* triclinic Cd3Na2S6 (space group #1), Va_S^{0}, in the sulfur-rich limit: ML-r2SCAN+rVV10 defect formation energy 0.40 eV
* hexagonal As2B3O6 (space group #193): ML-r2SCAN meta-GGA bulk modulus 37.4 GPa
* non-crystalline In0.43Sn0.31Zn0.15Ge0.11Ox: ML-r2SCAN+rVV10 (remark: a learned potential made the glass) density 6.40 g/cm³
* non-crystalline germanium silicon oxide (Si/(Ge+Si) = 0.24): ML-r2SCAN meta-GGA (remark: a learned potential made the glass) static dielectric constant 5.10
* rhombohedral C4CsO6 (space group #148): ML-r2SCAN, quasi-harmonic to first order mean linear thermal expansion at 300 K by r2SCAN 21.8 10⁻⁶/K
* triclinic IrNiSc3 (space group #2), (11-2)-oriented surface: ML-r2SCAN meta-GGA work function 3.62 eV
* triclinic Al17Gd12N3O45Si3 (space group #1): ML-r2SCAN meta-GGA bulk modulus 188 GPa
* orthorhombic F6K3Sc (space group #58): ML-r2SCAN meta-GGA electronic permittivity 1.98
* orthorhombic Ba2Cs4OS7Si2 (space group #31), S_Ba, at the allowed chemical potentials that minimize its formation energy: ML-r2SCAN with HSE06 band edges (remark: further charges may be stable) formation energy with Fermi level in mid gap 1.30 eV
* monoclinic InNa3S3 (space group #15), Na and S on each other's sites, charge: 0: ML-r2SCAN+rVV10 energy to exchange two nearby atoms 2.91 eV
* monoclinic Cu4Ni3Zn (space group #12), (001)-oriented surface: ML-RPBE adsorption energy of S by RPBE -1.37 eV
* non-crystalline Si0.57B0.27P0.16Ox: ML-r2SCAN meta-GGA (remark: a learned potential made the glass) static dielectric constant 3.86